Zn9W12(OH)2S24Cl16 (space group P3, trigonal), S-site N; an ML model of the study of a defect (r2SCAN+rVV10, against HSE06's band edges) (remark: further charges may be stable); defect's formation energy in mid-gap, under the growth that favours it 2.56 eV
Ba3MgTa2O9 (space group P-3m1), Sc on Mg's site, in the growth that favours it most; ML-r2SCAN with HSE06 band edges (remark: further charges may be stable); formation energy with Fermi level in mid gap -1.85 eV
Sr2MgAs2 (space group Cmc21, orthorhombic), Mg-site K, in the growth that favours it most; ML-r2SCAN+rVV10 with HSE06 band edges (remark: further charges may be stable); formation energy with Fermi level in mid gap 1.05 eV
stannite Cu2BeSnS4, Cu-site Mn, in the growth that favours it most; ML-r2SCAN with HSE06 band edges (remark: further charges may be stable); formation energy with Fermi level in mid gap 0.40 eV
Na3SbO (space group P21, monoclinic), Li interstitial defect; an ML model of the study of a defect (r2SCAN+rVV10, against HSE06's band edges) (remark: further charges may be stable); defect's formation energy in mid-gap, under the growth that favours it 1.03 eV
HfSe2 (space group P-3m1, trigonal), Hf-site Dy, in the growth that favours it most; ML-r2SCAN+rVV10 with HSE06 band edges (remark: further charges may be stable); formation energy with Fermi level in mid gap 0.42 eV
Sr3P2 (space group Ia-3, cubic), Sr self-interstitial, in the growth that favours it most; ML-r2SCAN with HSE06 band edges (remark: further charges may be stable); formation energy with Fermi level in mid gap -0.39 eV
CaYF5 (space group C2/c, monoclinic), Ca-on-Y antisite defect, in the growth that favours it most; ML-r2SCAN with HSE06 band edges (remark: further charges may be stable); formation energy with Fermi level in mid gap -1.63 eV
ordered In0.75Al0.25P (space group I-42m, tetragonal), Al-site Be; an ML model of the study of a defect (r2SCAN, against HSE06's band edges) (remark: further charges may be stable); defect's formation energy in mid-gap, under the growth that favours it 0.37 eV
BaTm2O4 (space group Cmcm, orthorhombic), Ba-site La; an ML model of the study of a defect (r2SCAN, against HSE06's band edges, with one trapped carrier's self-interaction removed) (remark: further charges may be stable); defect's formation energy in mid-gap, under the growth that favours it -1.79 eV
MgSiAsP (space group Cc), As vacancy, in the growth that favours it most; ML-r2SCAN with HSE06 band edges (remark: further charges may be stable); formation energy with Fermi level in mid gap 2.84 eV
Sr3Ga2O6 (space group I4/mmm, tetragonal), Sr-site La, in the growth that favours it most; ML-r2SCAN with HSE06 band edges (remark: further charges may be stable); formation energy with Fermi level in mid gap -1.28 eV
ZnAs2O4 (space group P21/c), Zn on As's site, in the growth that favours it most; ML-r2SCAN+rVV10 with HSE06 band edges (remark: further charges may be stable); formation energy with Fermi level in mid gap 1.53 eV
MgBeSn2As4 (space group I-4, tetragonal), Cl interstitial defect; an ML model of the study of a defect (r2SCAN+rVV10, against HSE06's band edges) (remark: further charges may be stable); defect's formation energy in mid-gap, under the growth that favours it 3.11 eV
Sr4ZrInN5 (space group R3, rhombohedral), N-site S, in the growth that favours it most; ML-r2SCAN with HSE06 band edges (remark: further charges may be stable); formation energy with Fermi level in mid gap 1.09 eV
Ca2GeO4 (space group Pna21, orthorhombic), Cu interstitial defect; an ML model of the study of a defect (r2SCAN, against HSE06's band edges, with one trapped carrier's self-interaction removed) (remark: further charges may be stable); defect's formation energy in mid-gap, under the growth that favours it 1.77 eV